Surrogate-model predictions

At the ML-r2SCAN+rVV10 level, BaMg<sub>2</sub>Sb<sub>2</sub>(10-11) on top of SrSi<sub>6</sub>N<sub>8</sub>(100) shows a work of interfacial separation of 0.98 J/m2.

At the ML-r2SCAN+rVV10 level, I41md NbP(101) on Fm-3m Al(111) shows a work of interfacial separation of 2.54 J/m2.

According to ML-r2SCAN+rVV10, P213 PtAl(100) on R-3m RbLaO2(10-14) (remark: this method failed a lab check: work of separation) has a work of interfacial separation of 1.04 J/m2.

At the ML-r2SCAN+rVV10 level, Pd<sub>3</sub>Te<sub>2</sub>(010) on top of NiSb<sub>2</sub>(010) shows a work of interfacial separation of 1.71 J/m2.